hexagonal scandium gold tin nitride (Sc4AuSnN2) (P-6m2), neutral N vacancy (V_N), N-rich / ML-DFT (r2SCAN) / formation energy: 4.9 eV